Approximate values: calculated results with some random noise added.

The approximate hybrid DFT (HSE06) functional places the energy to transfer the dopant from the InP interior to the interface for Sc_Ga or Sc_In at the In0.5Ga0.5As/InP(001) interface (1.43×10¹⁴ atoms/cm²) at about 0.00 eV.
In the case of AlGaSb2(001) with a Pt overlayer (remark: this method failed a lab check: a barrier's change between two contacts on one III–V crystal; this method failed a lab check: a barrier's change between two nitrides or other such compounds on Si or Ge), the hole injection barrier from approximate r2SCAN with HSE06 band edges is 0.5 eV.
Based on approximate DFT (r2SCAN), the partition energy ΔE_part (Si0.5Ge0.5 − Ge) for Si0.5Ge0.5 on Ge(001) with a substitutional Sb impurity (Ge or Si site) at the interface (1.55×10¹⁴ atoms/cm²) (remark: the alloy is an ordered stand-in) is estimated at -0.2 eV.
Entry for a strontium–yttrium defect pair (Sr(Hf)–Y(Hf)) in monoclinic hafnium(IV) oxide (remark: the host may rearrange around Sr_Hf–Y_Hf(-1)): approximate DFT (r2SCAN) transition level (−1/−3) above E_v = about 1.1 eV.
The approximate r2SCAN with HSE06 band edges functional places the hole injection barrier for AlGaN2(000-1) with a NbIr overlayer (remark: this method failed its lab check) at 2.59 eV.
Density functional theory with approximate HSE06 + SOC puts the VBO (In0.5625Al0.4375As0.4375P0.5625 relative to InP) for the interface of In0.5625Al0.4375As0.4375P0.5625 with InP grown on InP(110) at 0.12 eV.
Entry for Se_As or Se_P at the In0.5Ga0.5As/InP(001) interface (1.43×10¹⁴ atoms/cm²): approximate hybrid DFT (HSE06) energy to transfer the dopant from the In0.5Ga0.5As interior to the interface = about 0.00 eV.
Within approximate hybrid DFT (HSE06), the migration energy barrier E_m parallel to the (0 0 1) plane for interstitial antimony diffusion in SiC (carborundum) (P6_3mc, 4H, q=+3) comes to about 3.8 eV.
The approximate HSE06 + SOC functional places the VBO (Ge relative to Si0.59375Ge0.40625) for the interface of Ge with Si1−xGex (x = 0.40625) grown on Si0.59375Ge0.40625(001) at about 0.7 eV.
The approximate hybrid DFT (HSE06) double acceptor level (−1/−2) above E_v for F on O's site next to a vacancy of Al in alpha-Al2O3 (R-3c) is 1.71 eV.
Modelling a magnesium–silicon defect pair (Mg(Al)–Si(Al)) in θ-aluminum(III) oxide (C2/m) with approximate hybrid DFT (HSE06), one finds that the donor level (+1/0) above E_v is about 0.73 eV.
The predicted donor level (+1/0) above E_v for a magnesium substitutional on titanium in anatase titanium(IV) oxide (I4_1/amd) (remark: the host may rearrange around Mg_Ti(+1)), using approximate hybrid DFT (HSE06), is 0.7 eV.
